an ML model of a learned potential predicts that lanthanum silicon aluminum tantalum oxide glass (La0.47Si0.38Al0.08Ta0.07O1.76) has a dens. of 4.90 g cm⁻³.

ML-r²SCAN gives Ti2NbMo (#44) a ΔHf of -0.03 eV atom⁻¹.

ML-HSE06 predicts that Ra3IO6 (#12) has a predicted VBM–CBM gap of 1.92 eV.

ML-r²SCAN predicts that SrAl2As2O7 (R-3c) (remark: without LO-TO splitting) has a highest phonon wavenumber at q = 0 (without LO–TO splitting) of 1039 1/cm.

ML-r²SCAN predicts that a V3Ta gate electrode on a-ZrO2, with 7 interfacial O atoms per nm² (remark: a learned potential made the glass) has an ideal work of separation with unrelaxed surfaces of 3.19 J/m2.

ML-r²SCAN predicts that Y6O3N2S (C2/m) has an unscreened plasma frequency of 4.24 eV.

an ML model of a learned potential gives amorphous Sb74Sc26 oxynitride with 18% N a dens. of 4.87 g cm⁻³.

ML-r²SCAN with HSE06 band edges gives Li substituting for Mg in Mg2PuO4 (#74) (in the growth that favours it most) (remark: further charges may be stable) a defect formation energy with EF halfway between the VBM and CBM of 0.47 eV.

ML-r²SCAN with HSE06's shift gives Se-Te-Si glass (23 at.% Te and 8 at.% Si, balance Se) (remark: a learned potential made the glass; this method failed a lab check) a predicted optical band gap Eg from the Tauc plot of 1.10 eV.

ML-HSE06 on a learned potential's paths gives vacancy-mediated Na self-diffusion in NaCrHfS4 (#10) (ion charge: 1, path: the easiest) a migration barrier Em of 0.71 eV.

ML-r²SCAN gives RbKGeO3 (#15) an effective mass of a hole (m*h) of 6.0 m_0.

ML-r²SCAN+U+rVV10 gives TlMnCl3 (Pnma) (at 300 K) an isotopically pure κph of 0.81 W m-1 K-1.